Surrogate-model predictions for real and hypothetical materials (not simulated directly).

Ag2HfS3 (space group Cmce) by ML-r2SCAN meta-GGA → CBM effective mass 0.9 m_e
MgAl2VO6 (space group P1) by ML-r2SCAN+U → CBM effective mass 7 m_e